Pd$_{5}$Zr$_{2}$Mg (P4/mmm, No. 123), (312)-oriented surface by ML-r²SCAN -> surface energy 1.64 J/m²
Ac2S3 (Pnma), (010) surface by ML-r²SCAN+rVV10 -> surface energy 0.86 J/m²
Lu$_{5}$TiPt$_{6}$ (Amm2, No. 38), (120)-oriented surface by ML-r²SCAN -> surface energy 1.39 J/m²
BaVSe$_{4}$ (Pna2$_{1}$, No. 33), (112)-oriented surface by ML-r²SCAN+rVV10 -> surface energy 0.43 J/m²
CsK$_{2}$As (Fm$\bar{3}$m, No. 225), (110)-oriented surface by ML-r²SCAN -> surface energy 0.27 J/m²
Zn$_{2}$WO$_{6}$ (P4$_{2}$/mnm, No. 136), (001)-oriented surface by ML-r²SCAN+U -> surface energy 0.76 J/m²
ZnNb$_{2}$V$_{2}$O$_{11}$ (R$\bar{3}$m, No. 166), (0001)-oriented surface by ML-r²SCAN -> surface energy 0.45 J/m²
Cu$_{3}$P$_{2}$O$_{7}$ (Imma, No. 74), (101)-oriented surface by ML-r²SCAN -> surface energy 0.41 J/m²
RbBa$_{4}$(AsO$_{4}$)$_{3}$ (P6$_{3}$, No. 173), (0001)-oriented surface by ML-r²SCAN -> surface energy 0.53 J/m²
MgMnCo$_{3}$Ge (P6$_{3}$mc, No. 186), (10$\bar{1}$0)-oriented surface by ML-GGA-PBEsol -> surface energy 1.99 J/m²
Mo$_{5}$Si (P4/mmm, No. 123), (111)-oriented surface by ML-r²SCAN -> surface energy 2.87 J/m²
Mg5Ag9 (Pmma), (011) surface by ML-r²SCAN -> surface energy 0.96 J/m²
TiCrAs (P-62m), (10-10) surface by ML-r²SCAN -> surface energy 1.66 J/m²
HfCrZn$_{4}$ (F$\bar{4}$3m, No. 216), (331)-oriented surface by ML-r²SCAN -> surface energy 1.71 J/m²
V6WMo (P4/mmm), (113) surface by ML-r²SCAN -> surface energy 2.93 J/m²
CsNa2BiBr6 (R3), (2-1-16) surface by ML-r²SCAN+rVV10 -> surface energy 0.24 J/m²
C$_{12}$H$_{16}$O$_{2}$ (P2$_{1}$/c, No. 14), (110)-oriented surface by ML-r²SCAN+rVV10 -> surface energy 0.11 J/m²
Li2Ta5Fe3Ir3Al2Sn3 (C2), (101) surface by ML-r²SCAN -> surface energy 2.27 J/m²
Ag$_{2}$LiBe$_{2}$F$_{7}$ (P$\bar{4}$2$_{1}$m, No. 113), (101)-oriented surface by ML-r²SCAN -> surface energy 0.43 J/m²
Ho3Cu3RuGa2 (Amm2), (051) surface by ML-r²SCAN -> surface energy 1.40 J/m²
Y$_{5}$B (Pmmn, No. 59), (001)-oriented surface by ML-r²SCAN -> surface energy 0.95 J/m²
BFe$_{3}$As$_{4}$ (P$\bar{4}$3m, No. 215), (110)-oriented surface by ML-r²SCAN -> surface energy 0.78 J/m²
ZrTa$_{2}$N$_{4}$ (Immm, No. 71), (001)-oriented surface by ML-r²SCAN -> surface energy 1.43 J/m²
NaBiO$_{2}$ (Fdd2, No. 43), (010)-oriented surface by ML-r²SCAN+U -> surface energy 0.36 J/m²
Ba$_{2}$PtGa$_{5}$ (Cmcm, No. 63), (010)-oriented surface by ML-GGA-PBEsol -> surface energy 0.63 J/m²
CaHf(PO$_{4}$)$_{2}$ (Pnma, No. 62), (001)-oriented surface by ML-r²SCAN -> surface energy 0.72 J/m²
LaY$_{2}$TcNO$_{10}$ (P2$_{1}$/c, No. 14), (001)-oriented surface by ML-r²SCAN -> surface energy 0.67 J/m²
TiRhIr6 (Fm-3m), (311) surface by ML-r²SCAN+rVV10 -> surface energy 3.30 J/m²
CuSi2Mo2O11 (P4/mnc), (101) surface by ML-r²SCAN+U+rVV10 -> surface energy 0.68 J/m²
Ba$_{2}$Mg$_{12}$Zn$_{6}$Ni$_{3}$ (Cm, No. 8), (010)-oriented surface by ML-r²SCAN -> surface energy 0.82 J/m²
LaGd$_{3}$Tb$_{4}$C$_{8}$ (I4/mmm, No. 139), (001)-oriented surface by ML-r²SCAN -> surface energy 0.93 J/m²
BaCdTe$_{2}$ (Pca2$_{1}$, No. 29), (100)-oriented surface by ML-r²SCAN -> surface energy 0.36 J/m²